Estimates, from a fitted model

Columns: ML-estimated thermal conductivity k [W/(m K)]; ML-estimated formation enthalpy [eV/atom]
Mn$_{3}$Sn$_{2}$O$_{6}$ | 3.84 -1.91
Al7BAs8 | 12.3 -0.48
CsCeCuO$_{3}$ | 1.97 -2.36
DyHfO$_{3}$ | 6.6 -3.74
Na$_{2}$MnS$_{2}$ | 2.54 -1.25
CuCo1.39Sn0.61S4 | 2.42 -0.52
KHg2PO4 | 1.06 -1.74
Ca0.98Sr0.02Co1.86As2 | 15.1 -0.64
CeAs$_{12}$Cu$_{4}$ | 2.71 -0.28
rhombohedral Ag$_{3}$BiS$_{3}$ [R3m] | 0.289 -0.21
cubic Ce$_{4}$NiRu [F-43m] | 0.95 -0.31
Si$_{0.6039}$Ge$_{0.3861}$Mo$_{0.02}$Te | 1.44 -0.17
LaTl$_{2}$BiSe$_{4}$ | 0.56 -0.92
cubic Mg$_{2}$Ge$_{0.38}$Si$_{0.62}$ [Fm-3m] | 3.90 -0.29
CoSi$_{3}$ | 21.6 -0.19
La7Sb3As4 [F-43m] | 2.49 -1.53
Cu$_{3}$SnP$_{7}$ | 3.26 -0.16
Cd$_{4}$SbS$_{6}$ | 0.83 -0.58
LiYSe$_{2}$ | 2.56 -1.93
In$_{0.6}$Ga$_{0.4}$P | 14.1 -0.42
AgCu2GaSe4 | 3.09 -0.34
Mg$_{3}$In$_{2}$Si$_{3}$O$_{12}$ | 4.17 -2.87
Mg$_{2}$TlIn$_{5}$Se$_{10}$ | 1.02 -0.81
NdPtO | 11.0 -2.36
CuCr$_{1.5}$Sn$_{0.5}$S$_{4}$ | 1.49 -0.73
tetragonal Mn$_{3}$As$_{1.97}$P$_{0.03}$ [I4$_{1}$/acd] | 2.64 -0.33
InSiAgTe$_{2}$S$_{2}$ | 0.64 -0.45
tetragonal LiY$_{0.99}$Er$_{0.01}$F$_{4}$ [I4$_{1}$/a] | 5.6 -4.06
ZnP | 3.11 -0.30
Ni1.57La0.001F1.43 | 27.9 -1.38
Cu0.88Ag0.1Al0.05In0.95Te2 | 2.25 -0.33
BaMgSiO4 | 2.15 -3.34